ML-r²SCAN gives a neutral Ag vacancy in Li3Ag3P2S8 (P1) (Ag-rich) an energy of formation of 1.02 eV. ML-r²SCAN gives Nb6IrAu (Pm-3) a modulus of rigidity of 97 GPa. ML-r²SCAN predicts that Rh in Mo at 650 K has a grain boundary segregation free energy of -1.24 eV. ML-r²SCAN predicts that the VZnGa5 (221) surface (P4/mbm) has a workfunction of 4.27 eV. ML-r²SCAN gives Eu2Hf3ScWBrN8 (P-1) (remark: without LO-TO splitting) a maximum zone-center phonon frequency (no LO-TO splitting) of 779 cm^-1. ML-HSE predicts that Mg2Ti2GaCu5S10 (P4/nmm) has a predicted bandgap energy of 1.39 eV. ML-r²SCAN gives HfMoC (P3m1) a predicted bandgap energy of 0.00 eV. ML-r²SCANh gives CsKMoO4 (R-3) (remark: without LO-TO splitting) a maximum zone-center phonon frequency (no LO-TO splitting) of 926 cm^-1. ML-r²SCAN+rVV10 with HSE06 band edges gives Fm-3m TiN(100) on P63mc CdS(11-20) (remark: this method failed a lab check) an E_c − E_F at the interface of 0.04 eV. ML-r²SCAN predicts that a VB2/InP(001) stack has an interface energy of 1.50 J m-2. ML-r²SCAN with HSE06's shift predicts that non-crystalline Y0.72Ba0.28O1.36 (remark: a learned potential made the glass; this method failed a lab check) has a predicted optical gap E_opt from Tauc extrapolation of 4.72 eV. ML-GGA-PBEsol gives ZrSn2O4 (P42/mbc) a high-frequency dielectric constant of 5.74. ML-r²SCAN+rVV10 gives non-crystalline hafnium zirconium oxynitride (Zr/(Hf+Zr) = 0.14, N/(N+O) = 0.16) (remark: a learned potential made the glass) a formation energy E_f of -3.38 eV/atom. ML-r²SCAN gives V3Rh deposited on amorphous SiO2 (remark: a learned potential made the glass; this method failed a lab check) an eWF of 4.09 eV. ML-r²SCANh gives TiCdGeAu3S6 (C2/m) (remark: without LO-TO splitting) a maximum zone-center phonon frequency (no LO-TO splitting) of 398 cm^-1. ML-r²SCAN predicts that the LiTe7 (110) surface (Fm-3m) has a surface energy γ of 0.18 J m-2. ML-r²SCAN+rVV10 with HSE06 band edges gives Si replacing Ga in Ga2Te3 (Cc) (under the most favorable growth conditions for the defect) (remark: further charges may be stable) a defect formation energy E^f for a mid-gap Fermi level of 0.90 eV. ML-r²SCAN+rVV10 predicts that the C9H12O8Zn (100) surface (P-1) has a surface energy γ of 0.23 J m-2. ML-GGA-PBEsol predicts that V12ReOs3 (P4/mmm) has a ρ(300 K) of 10.2 μΩ·cm. ML-r²SCAN+rVV10 gives Ru3Pd4Bi2 (C2/m) a modulus of rigidity of 41.2 GPa. ML-r²SCAN+rVV10 gives Ba3ScTe5 (Pmm2) a modulus of rigidity of 18.3 GPa. ML-r²SCAN predicts that SrGa12O19 (P6_3mc) has a mean κ_lat at room temperature with no phonon–isotope scattering (r2SCAN phonon BTE) of 2.20 W m-1 K-1. an ML model of a learned potential gives non-crystalline silicon magnesium oxynitride (Mg/(Si+Mg) = 0.28, N/(N+O) = 0.26) a mass density of 2.64 g/cm^3. ML-r²SCAN predicts that bromine in aluminum at 700 K has a grain boundary segregation free energy of -1.61 eV.